Estimates, from a fitted model

Columns: ML-estimated transverse sound velocity [m/s]; ML-estimated melting point [K]; ML-estimated enthalpy of formation ΔH_f [eV atom⁻¹]; ML-estimated mean atomic volume [Å³/atom]
Co2H2Au2SeO8: 2018 902 -0.86 12.07
Ba0.92Ni4Sb3.8Sn8.2: 2298 1036 -0.33 22.9
CdV8SrNa2O23: 2780 1132 -2.40 14.27
Ti2BS: 4985 2249 -1.25 13.09
I3N: 1124 306 0.35 36.8
Yb0.9118Lu0.0282Fe4Sb12.07: 2566 1149 -0.19 22.2
Ga2BiSe4: 1794 1122 -0.61 26.6
EuC2O4: 2236 948 -2.04 13.35
Nb2BRh: 3561 2128 -0.61 13.66
GaKGe: 2595 919 -0.28 27.6
Ta2CuO6: 3075 2016 -2.59 11.36
RuZrGe: 3300 2150 -0.86 16.42
Zn2SiWO7: 2766 1421 -2.29 12.26
LaO: 3017 2674 -3.13 17.13
Cd13Na: 1585 602 -0.03 22.4
Sr2.6Tb1.4Bi3: 1807 1697 -1.03 34.2
Na0.12Rb1.88CrAs2: 1729 1102 -0.50 30.1
Ag3InGa2Se6: 1643 1114 -0.49 25.3
Nb3Si3Co2 (#63): 4180 2217 -0.69 13.89
Rb0.97Cs0.03I: 1196 896 -1.71 49.5
Bi14MoO24: 1785 1166 -1.33 16.22
P63/mmc Pd3C2Ge: 2436 1236 0.06 12.66
Sn2CdMgSb4: 1858 736 -0.14 33.6
Pd0.03Pt0.97: 1727 1981 0.02 15.08
NiPtBi: 1587 1125 -0.12 17.42
HfMoCu: 2552 1781 -0.15 16.33
CoSbTe: 2895 1258 -0.26 20.6
Cr2AlN: 4384 1820 -0.53 11.20
YLuO3: 3276 2587 -3.92 13.97
MgCuB6S11: 3330 1031 -0.62 17.62
V0.1Ti0.9Cl1.97: 2371 1019 -1.79 21.5
Ni2CO4: 3788 1574 -1.42 9.39